Surrogate-model predictions

Compound  Symmetry  Case  Functional  Remark  Result
diamond cubic Si  Fd-3m  one S atom in place of a host Si atom paired with an extra Li atom between lattice sites at nearest-neighbour distance  ML-predicted HSE06  shallow levels aren't counted  thermodynamic +1/0 level above the valence band 1.05 eV
monoclinic HfO2  P21/c  1NN complex of one Mo atom in place of a host Hf atom with Si occupying one O site  estimated HSE06  shallow levels aren't counted  +8/+6 ionization level above the VBM 1.4 eV